Estimates for ideal, clean interfaces

cubic HoTl(110) on a cubic Si(110) substrate by ML-predicted r2SCAN+rVV10 (remark: this method failed a lab check: work of separation) → ideal work of separation 2.56 J m⁻²
Im-3m Fe(110) on Fm-3m HgF2(110) by ML-predicted r2SCAN+rVV10 (remark: this method failed a lab check: work of separation) → ideal work of separation 2.59 J m⁻²
Pm-3m YZn(111) on P63/mmc Re(10-10) by ML-predicted r2SCAN+rVV10 → ideal work of separation 3.62 J m⁻²
cubic MgAu(111) on a cubic HfRu(111) substrate by ML-predicted r2SCAN+rVV10 → ideal work of separation 4.09 J m⁻²
P63/mmc PdTe(10-10) on Im-3m V(100) by ML-predicted r2SCAN+rVV10 → ideal work of separation 3.32 J m⁻²
R3m NiS(11-20) on Pm-3m LaMg(110) by ML-predicted r2SCAN+rVV10 → ideal work of separation 3.25 J m⁻²
cubic AcH$_2$(111) on a hexagonal SrPd$_5$(0001) substrate by ML-predicted r2SCAN+rVV10 → ideal work of separation 3.24 J m⁻²
F-43m GaAs(111)B on R-3m TlSbTe2(0001) by ML-predicted r2SCAN+rVV10 → ideal work of separation 0.53 J m⁻²